Rough figures, taken from calculations and perturbed at random

We ran approximate r2SCAN on Mn interstitial in the +1 charge state in 4H-SiC (remark: The lowest form's or the saddle's largest moves, in the smaller cell and then in HSE06, add up to over 0.8 Å, so HSE06's value is less sure; At the highest saddle the closed shell isn't the lowest electronic state; If the spin changes on the way, to 2 unpaired electrons, the barrier in r2SCAN in the smaller cell could be as low as 3.01 eV; If the spin changes on the way, to 4 unpaired electrons, the barrier in r2SCAN could be as low as 2.41 eV; If the spin changes on the way, to 4 unpaired electrons, the barrier in HSE06 could be as low as 2.28 eV) and found that its diffusion barrier (within the (0 0 1) plane) is 2.98 eV.
When vacancy-assisted S on O sites (with V_O) in charge state 0 in wurtzite ZnO is calculated with approximate r2SCAN (remark: In r2SCAN, at the highest saddle, a mostly filled level lies 0.18 eV above the host's conduction edge, so with that method's gap the defect may not hold this charge there), the migration barrier (within the (0 0 1) plane) is 2.43 eV.
We ran approximate r2SCAN on B_int [+3] in α-quartz SiO2 and found that its migration energy (along [0 0 1]) is 0.89 eV.
We ran approximate r2SCAN on the 0 state of Co atom at an interstitial site in Si2N2O in Cmc21 (orthorhombic, unpaired electrons: 1) and found that its migration barrier (along [0 0 1]) is 0.51 eV.
We ran approximate r2SCAN on interstitial N with charge 0 in zinc-blende InP (unpaired electrons: 1) (remark: In r2SCAN, at the highest saddle, a mostly filled level lies 0.20 eV above the host's conduction edge, so with that method's gap the defect may not hold this charge there) and found that its energy barrier for diffusion (excluding formation) (in all three dimensions) is 1.66 eV.
We ran approximate r2SCAN on F on O moving with a neighbouring V_O with charge +1 in rutile SnO2 (remark: The lowest form has the vacancy as far from the guest as the definition allows, so they may repel, and be kept together only by the definition; In r2SCAN, at the highest saddle, a mostly filled level lies 0.13 eV above the host's conduction edge, so with that method's gap the defect may not hold this charge there) and found that its migration barrier (in all three dimensions) is 2.66 eV.
We ran approximate r2SCAN on Fe on interstitial sites in the 0 charge state in HfO2 (polar orthorhombic, unpaired electrons: 2) and found that its migration enthalpy (along [0 0 1]) is 1.94 eV.
When interstitial As [-1] in zinc-blende ZnSe is calculated with approximate r2SCAN (remark: In r2SCAN, at the highest saddle, a mostly filled level lies 0.18 eV above the host's conduction edge, so with that method's gap the defect may not hold this charge there), the activation energy for migration (in all three dimensions) is 0.39 eV.
When interstitially diffusing Co, q = 0 in bulk 2H-MoS2 (unpaired electrons: 1) is calculated with approximate r2SCAN, the diffusion barrier (within the (0 0 1) plane) is 0.88 eV.
When Ru in interstitial configuration with charge +1 in Al2O3 in C2/m (θ-phase, unpaired electrons: 1) is calculated with approximate r2SCAN, the migration energy (along [0 1 0]) is 0.31 eV.
We ran approximate r2SCAN on Ag on interstitial sites in charge state +1 in bixbyite Sc2O3 and found that its long-range migration barrier (in all three dimensions) is 1.17 eV.
We ran approximate r2SCAN on Ga-site Zr with an adjacent Ga vacancy [-2] in GaAs in F-43m (zinc-blende) and found that its hopping barrier for long-range diffusion (in all three dimensions) is 2.08 eV.
When the +2 state of Fe interstitial in rutile GeO2 is calculated with approximate r2SCAN (remark: At the highest saddle the closed shell isn't the lowest electronic state; If the spin changes on the way, to 4 unpaired electrons, the barrier in r2SCAN could be as low as 0.62 eV; If the spin changes on the way, to 2 unpaired electrons, the barrier in r2SCAN in the smaller cell could be as low as 1.18 eV), the activation energy for migration (along [0 0 1]) is 2.67 eV.
When diffusing Zn interstitials, q = +2 in Cu2O (cuprite) is calculated with approximate r2SCAN (remark: In r2SCAN a form with the displaced host atom further from the guest, or the host further rearranged, lies up to 0.1 eV below the lowest compact form; The lowest form's or the saddle's largest moves, in the smaller cell and then in HSE06, add up to over 0.8 Å, so HSE06's value is less sure), the migration barrier (in all three dimensions) is 0.21 eV.
When Br atom at an interstitial site with charge +1 in TiO2 (rutile) is calculated with approximate HSE06, the migration barrier (in all three dimensions) is 0.95 eV.